These calculated values have been blurred a little, so none is exact.

For 6H SiC(0001)B covered by cubic Fe(110) (remark: this method failed a lab check: work of separation), we find the approximate r²SCAN+rVV10 interfacial work of separation to be about 4.22 J/m^2.
Within approximate HSE06, the E<sub>m</sub> (3D) for N migration by the vacancy mechanism in SiC (F-43m, 3C, on Si's site, paired with a vacancy of Si, charge +1, unpaired electrons: 2) (remark: In r2SCAN a form with the empty site further from the guest, or the host further rearranged, lies up to 0.4 eV below the lowest compact form; In r2SCAN the search met a form with two or more host atoms on other elements' sites, 6.0 eV under the path's top; The r2SCAN search in 128 sites also met a path whose top is at only about 4.5 eV) comes to about 5.61 eV.
With exchange and correlation described by approximate r2SCAN, the energy at the top of the highest solute-atom jump for diffusion of the F<sub>O</sub>-V<sub>O</sub> complex in tetragonal ZrO<sub>2</sub> (1+ charge state) (remark: At the highest saddle the closed shell isn't the lowest electronic state) is 1.83 eV.
The approximate r²SCAN with HSE06 band edges result for the hole injection barrier of Tl on GaSb(110) (remark: this method failed a lab check: a barrier's change between two contacts on one III–V crystal; this method failed a lab check: a barrier's change between two nitrides or other such compounds on Si or Ge) is 0.48 eV.
For diffusion of the Cd<sub>Zn</sub>-V<sub>Zn</sub> complex in ZnO (2- charge state), the approximate r2SCAN energy at the top of the highest solute-atom jump is about 0.7 eV.
The table lists the approximate HSE06 energy barrier for migration within the (0 0 1) plane for interstitial B diffusion in hexagonal La<sub>2</sub>O<sub>3</sub> (3+ charge state) (remark: The lowest form's or the saddle's largest moves, in the smaller cell and then in HSE06, add up to over 0.8 Å, so HSE06's value is less sure) as 1.57 eV.
We report the approximate r2SCAN upper-bound migration barrier for 3D percolation for Mg migration by the interstitial mechanism in BeO (P63mc, wurtzite, charge +2) (remark: In r2SCAN a form with the displaced host atom further from the guest, or the host further rearranged, lies up to 0.2 eV below the lowest compact form) as 1.41 eV.
The approximate HSE06 number for the trap level E<sub>t</sub> − E<sub>v</sub> (0/+) of Mg on the Ga site in β-Ga<sub>2</sub>O<sub>3</sub> (C2/m) is 0.60 eV.
Q: What is the approximate HSE06+SOC conduction band offset (ZnO relative to Mg<sub>0.375</sub>Zn<sub>0.625</sub>O) for the interface of Zn<sub>0.625</sub>Mg<sub>0.375</sub>O with ZnO grown on In<sub>0.0625</sub>Ga<sub>0.9375</sub>N(0001)? A: -0.54 eV.
Approximate HSE06 puts the E(impurity in Si<sub>0.5</sub>Ge<sub>0.5</sub>) − E(impurity in Si) for Si<sub>0.5</sub>Ge<sub>0.5</sub> on (110) Si with Mg substitution for either Ge or Si at the interface (1.19×10¹⁴ per cm²) (remark: another sort of site lies lower; the alloy is an ordered stand-in) at -0.5 eV.
Q: What is the approximate PBE0 trap level E<sub>t</sub> − E<sub>v</sub> (0/+) for H in an interstitial position adjacent to N on the O site in MgO? A: 0.6 eV.
For Ia-3 Pr2O3(110) on Fm-3m K2SiF6(110) (remark: 4f levels left out), the valence band offset (Pr<sub>2</sub>O<sub>3</sub> relative to K<sub>2</sub>SiF<sub>6</sub>) at the approximate r²SCAN+rVV10 with HSE06 band edges level of theory is about 3.9 eV.
The binding energy between a solute atom and a vacancy (positive if favourable) that approximate r2SCAN assigns to diffusion of the Ta<sub>Ru</sub>-V<sub>Ru</sub> complex in Ru is 0.09 eV.
Result for interstitial H in theta-Al2O3 (C2/m), approximate r2SCAN level, metastable trap level E<sub>t</sub> − E<sub>v</sub> (-/0): about 2.7 eV.
